## CoIrLi₂ (P6₃/mmc, hexagonal)
ML-r2SCAN meta-GGA results
Fermi velocity vF (rms): 5.26 ×10⁵ m/s

## Al₃CuSb₂Zn₃ (P6̄2m, hexagonal)
ML-r2SCAN meta-GGA results
Fermi velocity vF (rms): 8.4 ×10⁵ m/s

## Cu₄Mg₃ScZn₈ (Cmcm, orthorhombic)
ML-r2SCAN meta-GGA results
Fermi velocity vF (rms): 6.26 ×10⁵ m/s

## Al₇LaPt₁₂Sn₄ (Cmcm, orthorhombic)
ML-r2SCAN meta-GGA results
Fermi velocity vF (rms): 5.67 ×10⁵ m/s

## Ba12Sr8Rh5F3 (R-3m)
ML-r²SCAN+rVV10 results
Fermi velocity vF (rms): 2.36 ×10⁵ m/s

## KPdS₄U₂ (Cmcm, orthorhombic)
ML-r2SCAN meta-GGA results
Fermi velocity vF (rms): 1.43 ×10⁵ m/s

## Zr2PSb2 (P4/mbm)
ML-r2SCAN meta-GGA results
Fermi velocity vF (rms): 4.79 ×10⁵ m/s

## Ba₂Ni₉Sr (R3̄m, rhombohedral)
ML-r2SCAN meta-GGA results
Fermi velocity vF (rms): 2.48 ×10⁵ m/s

## Ag₆CdGa₂ (P1̄, triclinic)
ML-r2SCAN meta-GGA results
Fermi velocity vF (rms): 11.3 ×10⁵ m/s

## LaSc4Se5 (C2/m)
ML-r2SCAN meta-GGA results
Fermi velocity vF (rms): 5.04 ×10⁵ m/s

## La₂Pd₃Pt₃Rh₂Si (Fmmm, orthorhombic)
ML-r2SCAN meta-GGA results
Fermi velocity vF (rms): 3.61 ×10⁵ m/s

## Ca₂Ga₄IrZn₃ (P4̄m2, tetragonal)
ML-r2SCAN meta-GGA results
Fermi velocity vF (rms): 6.91 ×10⁵ m/s